Machine-learning estimates, not calculations

formula	space group	case	functional	result
monoclinic HfO<sub>2</sub>	#14	complex of an interstitial H atom and an interstitial Be atom (H<sub>i</sub>–Be<sub>i</sub>)	ML-HSE06	binding energy of the complex for Be<sub>i</sub> (q = +2) + H<sub>i</sub> (q = +1) -> (Be<sub>i</sub>-H<sub>i</sub>) (q = +3) (positive if bound) -0.31 eV
β-Ga<sub>2</sub>O<sub>3</sub>	-	complex of interstitial O and an interstitial Cu atom (O<sub>i</sub>–Cu<sub>i</sub>)	ML-estimated HSE06	binding energy of the complex for Cu<sub>i</sub> (q = +2) + O<sub>i</sub> (q = 0) -> (Cu<sub>i</sub>-O<sub>i</sub>) (q = +2) (positive if bound) 0.26 eV
α-Al2O3	R-3c	Na on Al's site next to interstitial K	ML-predicted HSE06	binding energy of the complex for Na<sub>Al</sub> (q = 0) + K<sub>i</sub> (q = +1) -> (Na<sub>Al</sub>-K<sub>i</sub>) (q = +1) (positive if bound) 0.79 eV